Calculated results with some random noise added

zincblende zinc telluride, complex formed by Cl on the Te site and Cl on the Te site by approximate DFT-HSE06 (remark: the host may rearrange around Cl_Te–Cl_Te(0)) → (2+/0) CTL above the VBM 1.19 eV
cubic gallium monoarsenide, complex formed by Si on the Ga site and a missing As atom by approximate DFT-HSE06 (remark: Si_Ga–v_As can rearrange into a lower defect) → (2+/0) CTL above the VBM 0.38 eV
wurtzite aluminium nitride (space group P6_3mc), complex formed by Ga on the Al site and a N interstitial by approximate DFT-HSE06 → (−/3−) CTL above the VBM 4.99 eV
beta-Ga2O3 (space group C2/m), Al on Ga's site next to Ca on Ga's site by approximate DFT-HSE06 → (+/0) CTL above the VBM 0.31 eV
wurtzite gallium mononitride (space group P6_3mc), complex formed by Fe on the Ga site and a missing N atom by approximate DFT-HSE06 → (0/−) CTL above the VBM 2.56 eV
monoclinic zirconium oxide (space group P2_1/c), complex formed by Sc on the Zr site and a missing O atom by approximate DFT-HSE06 → (0/−) CTL above the VBM 5.01 eV
4H-carborundum, complex formed by Cl on the C site and Ga on the Si site by approximate DFT-HSE06 → (2+/+) CTL above the VBM 1.58 eV
tetragonal SrTiO3 (space group I4/mcm), vacancy of O next to interstitial H by approximate DFT-HSE06 (remark: sensitive to the host's soft mode; the perfect host can distort, which the reference lacks; the atom fills the vacancy) → (3+/+) CTL above the VBM 2.59 eV